These calculated values have been blurred a little, so none is exact

Q: What does approximate HSE06 give for the Sn_{In}–Hf_{In} complex in bixbyite In2O3?
A: The binding energy (positive if they attract) (Hf_In(+1) + Sn_In(+1) → Hf_In–Sn_In(+2)) is -0.27 eV.

Q: What does approximate HSE06 give for the S_{N}–F_{N} complex in wurtzite GaN (No. 186)?
A: The binding energy (positive if they attract) (F_N(0) + S_N(+1) → F_N–S_N(+1)) is 1.07 eV.

Q: What does approximate HSE06 give for Au on Si's site next to interstitial H in diamond cubic Si (Fd-3m)?
A: The binding energy (positive if they attract) (Au_Si(-1) + H_i(-1) → Au_Si–H_i(-2)) is 0.77 eV.

Task: estimate the approximate HSE06 result for the V_{O}–Ca_{Y} complex in bixbyite Y2O3.
Answer: binding energy (positive if they attract) (Ca_Y(-1) + v_O(+1) → Ca_Y–v_O(0)) 0.45 eV

Q: What does approximate HSE06 give for the V_{O}–W_{Hf} complex in monoclinic HfO2?
A: The binding energy (positive if they attract) (W_Hf(+1) + v_O(+2) → W_Hf–v_O(+3)) is -0.32 eV.

Task: estimate the approximate HSE06 result for the Si_{Zr}–Nb_{Zr} complex in monoclinic ZrO2.
Answer: binding energy (positive if they attract) (Nb_Zr(+1) + Si_Zr(+1) → Nb_Zr–Si_Zr(+2)) -0.05 eV

Q: What does approximate HSE06 give for the Mg_{Ga}–Cl_{O} complex in monoclinic Ga2O3?
A: The binding energy (positive if they attract) (Cl_O(+1) + Mg_Ga(0) → Cl_O–Mg_Ga(+1)) is 0.6 eV.

Task: estimate the approximate HSE06 result for the O_{i}–Si_{Al} complex in α-Al2O3.
Answer: binding energy (positive if they attract) (Si_Al(-1) + O_i(-2) → Si_Al–O_i(-3)) 0.41 eV

Task: estimate the approximate HSE06 result for the Mg_{Si}–Ga_{Si} complex in 4H-SiC (No. 186).
Answer: binding energy (positive if they attract) (Ga_Si(-1) + Mg_Si(+1) → Ga_Si–Mg_Si(0)) 0.83 eV

Task: estimate the approximate HSE06 result for the Ge_{Si}–Ge_{Si} complex in alpha-quartz SiO2.
Answer: binding energy (positive if they attract) (between neutral defects) 0.15 eV

Task: estimate the approximate HSE06 result for the O_{i}–W_{Hf} complex in HfZrO4 (No. 7) (ordered alloy).
Answer: binding energy (positive if they attract) (between neutral defects) 3.17 eV